# A fitted model's guesses for materials that may not exist

* La2ZnAu4Al3 [P-4m2]: ML-r2SCAN meta-GGA bulk-to-shear modulus ratio 3.30